Note: every value here is a machine-learned estimate of the named method's result; none was calculated or measured. Some random noise has been added.

Estimated r2SCAN relaxed adhesion energy (work per area to split the interface, minimized over which surface keeps the impurity) for PdCoO2(01-12) (delafossite structure) covered first with F at a dose of 5.8e14 cm^-2 and then with Co(0001) (remark: not checked against measurements): 1.0 J/m2.
The predicted interface segregation energy for Na at an interstitial site at the interface of Ge(111) with an overlayer of W (remark: an idealized interface), using estimated r2SCAN, is -0.5 eV.
The entry for La occupying one Ge site in the first coordination shell of the Ni-on-Si substitution in SiGe, ordered as zinc blende (the real alloy is random) (remark: all defects neutral) records the estimated HSE06 binding energy as about 2.22 eV.
The estimated HSE06 prediction for the defect-pair binding energy of the nearest-neighbour configuration of the P_O substitutional defect and the Zn_i defect in MgO (Fm-3m) (remark: all defects neutral) is 6.1 eV.
The estimated r2SCAN prediction for the interfacial segregation energy of an interface between Ti3Sb (relaxed from COD 1531827) and Si(001) containing interstitial Pd (remark: an idealized interface) is -1.8 eV.
At the estimated HSE06 level, the pair dissociation energy (energy needed to split the neutral pair into isolated neutral defects) for the first-neighbour pair formed by Y on the Ge sublattice and substitutional C in Ge (Fd-3m) is 1.8 eV.
The estimated r2SCAN+rVV10 value of the work of separation after relaxation for NiAl(110) deposited over Cl at 8.7 atoms per nm² on FeSi-type CoSi(001) (remark: this method has passed no lab check, and failed one on pairs that react) is about 0.6 J/m².
Applied to Cr(110) on baddeleyite-type ZrO2(111) with N impurities at 2.0e14 cm⁻² trapped beneath the film (remark: this method failed a lab check: a work of adhesion's change between two substrates), estimated r2SCAN+rVV10 gives the work of separation as 1.5 J/m².
The estimated HSE06 value of the defect-pair binding energy (all species neutral, positive for attraction) for Mg occupying one Ge site paired with Na at an interstitial site at nearest-neighbour distance in Ge (Fd-3m) is about 1.6 eV.
According to estimated HSE06, the cluster binding energy (isolated neutral vacancy and dopants minus the neutral cluster) for the Be2GaV complex in germanium equals about 2.1 eV.
The estimated r2SCAN work of separation (relaxed, with the impurity staying on whichever surface gives the lower energy) for Ag(111) deposited over 0.23 ML of H on rutile-type RuO2(101) (remark: not checked against measurements) is 0.93 J/m².
For reference, the estimated HSE06 defect-pair binding energy (all species neutral, positive for attraction) for Re substituting for C next to Pd at an interstitial site in C is 4.5 eV.
